Values estimated by a neural network for real and hypothetical materials

Sn37H28Se4 [#82] | ML-r2SCAN+rVV10 shifted to the HSE06 gap | photon energy at which the direct absorption coefficient reaches 10 μm⁻¹ 1.91 eV
Cs5H5Ir5Br12Cl18 [#4] | ML-r2SCAN+rVV10 | spacing between the uppermost valence band and the next one of like spin 0.018 eV
MnCaGeO6 [#102], 300 K | ML-r2SCAN+U | median lifetime of heat-carrying phonons 5.9 ps
C12H12CoO6 [#14] | ML-r2SCAN+rVV10 | predicted band-gap deformation potential dE_g/d ln V 1.22 eV